Values estimated by a neural network.

| compound | space group | system | method | remark | result |
|---|---|---|---|---|---|
| Hf6PRu6N2 | Cmmm | - | ML-r²SCAN, quasi-harmonic to first order | - | mean linear thermal expansion coefficient at room temperature from r2SCAN 6.7 10⁻⁶/K |
| ZrNb4Sn3O18 | P-43m, cubic | - | ML-r²SCAN | - | ion-clamped dielectric constant (r²SCAN) 4.39 |
| CuVO3 | R-3 | Ta on V's site | an ML model of the study of a defect (r²SCAN, against HSE06's band edges) | further charges may be stable | defect formation energy at mid-gap under the most favorable growth conditions 0.83 eV |
| V6RuRh | Cmmm | (201) surface | ML-r²SCAN | - | WF 4.18 eV |